Calculated results with some random noise added

{"formula": "GaN", "case": "Si replacing Ga neighboring a Ga vacancy (SiGa–VGa)", "xc": "approximate DFT-HSE06", "pairing energy (neutral defects, energy released on pairing) [eV]": 2.5}
{"formula": "4H-SiC", "sg": "P6_3mc", "case": "B replacing Si neighboring H at an interstitial site (B_Si–H_i)", "xc": "approximate DFT-HSE06", "pairing energy ((B_Si–H_i)′ formed from B_Si′ + H_i×, energy released on pairing) [eV]": 1.63}
{"formula": "m-ZrO2", "case": "Ca replacing Zr neighboring Ca replacing Zr (CaZr–CaZr)", "xc": "approximate DFT-HSE06", "remark": "the host may rearrange around Ca_Zr–Ca_Zr(-1); the host may rearrange around Ca_Zr(0)", "pairing energy ((Ca_Zr–Ca_Zr)′ formed from Ca_Zr′ + Ca_Zr×, energy released on pairing) [eV]": 1.16}
{"formula": "ZnGaInO4", "sg": "P2/m", "case": "Li replacing Zn neighboring W replacing In (LiZn–WIn), ordered alloy", "xc": "approximate DFT-HSE06", "remark": "W_In(+3) may not be converged", "pairing energy ((Li_Zn–W_In)•• formed from Li_Zn′ + W_In•••, energy released on pairing) [eV]": 0.94}
{"formula": "monoclinic HfO2", "sg": "P21/c", "case": "Ta on Hf's site next to Zr on Hf's site", "xc": "approximate DFT-HSE06", "pairing energy ((Ta_Hf–Zr_Hf)′ formed from Ta_Hf′ + Zr_Hf×, energy released on pairing) [eV]": 0.2}
{"formula": "cubic diamond (C)", "case": "O–vacancy pair (OC–VC)", "xc": "approximate DFT-HSE06", "(2+/+) defect level below the bottom of the conduction band [eV]": 5.09}
{"formula": "θ-Al2O3", "case": "F replacing O neighboring an O vacancy (FO–VO)", "xc": "approximate DFT-HSE06", "pairing energy (Fermi level at the valence band maximum, energy released on pairing) [eV]": -0.52}
{"formula": "ZrHfO4", "sg": "Pc", "case": "Sr replacing Hf neighboring W replacing Hf (SrHf–WHf), ordered alloy", "xc": "approximate DFT-HSE06", "remark": "the host may rearrange around Sr_Hf–W_Hf(+2)", "(2+/0) defect level above the top of the valence band [eV]": 1.2}
{"formula": "wurtzite ZnO", "sg": "P63mc", "case": "In on Zn's site next to a vacancy of O", "xc": "approximate DFT-HSE06", "pairing energy (neutral defects, energy released on pairing) [eV]": 0.19}
{"formula": "wurtzite AlN", "sg": "P63mc", "case": "Si on Al's site next to Zr on Al's site", "xc": "approximate DFT-HSE06", "(+/0) defect level above the top of the valence band [eV]": 5.12}
{"formula": "zinc-blende GaAs", "sg": "F-43m", "case": "C on As's site next to a vacancy of Ga", "xc": "approximate DFT-HSE06", "remark": "C_As–v_Ga can rearrange into a lower defect; v_Ga can rearrange into a lower defect", "pairing energy ((C_As–V_Ga)′′ formed from C_As′ + V_Ga′, energy released on pairing) [eV]": -0.51}
{"formula": "sinoite (Si2N2O)", "case": "Si vacancy neighboring H at an interstitial site (V_Si–H_i)", "xc": "approximate DFT-HSE06", "remark": "the host may rearrange around v_Si–H_i(+1); the host may rearrange around v_Si–H_i(-1)", "(+/-) defect level above the top of the valence band [eV]": 2.29}
{"formula": "zincblende BN", "case": "Zr interstitial migration, charge state +4", "xc": "approximate DFT-r2SCAN", "remark": "In r2SCAN a form with the displaced host atom further from the guest, or the host further rearranged, lies up to 0.6 eV below the lowest compact form", "3D migration energy barrier Em [eV]": 3.82}
{"formula": "Si", "case": "substitutional Bi neighboring C at an interstitial site (Bi_Si–C_i)", "xc": "approximate DFT-HSE06", "pairing energy ((Bi_Si–C_i)• formed from Bi_Si• + C_i×, energy released on pairing) [eV]": 0.38}
{"formula": "SiO2", "sg": "P3221", "case": "S migration by the interstitial mechanism, α-quartz, charge 0", "xc": "approximate DFT-r2SCAN", "Em along [0 0 1] [eV]": 1.35}
{"formula": "In2O3", "sg": "Ia-3", "case": "Ti migration by the vacancy mechanism, bixbyite, on In's site, paired with a vacancy of In, charge -2", "xc": "approximate DFT-r2SCAN", "remark": "The lowest form's or the saddle's largest moves, in the smaller cell and then in HSE06, add up to over 0.8 Å, so HSE06's value is less sure", "3D migration energy barrier Em [eV]": 2.3}